Predictions of a model fitted to DFT for real and hypothetical materials (not first-principles results).

Formula	Functional	Remark	low-frequency dielectric constant
amorphous Ti38La27P21Ge14 oxide	ML-DFT (r2SCAN)	a learned potential made the glass	16.6
glassy Ge6Sb31Te63	ML-DFT (r2SCAN)	a learned potential made the glass	41.8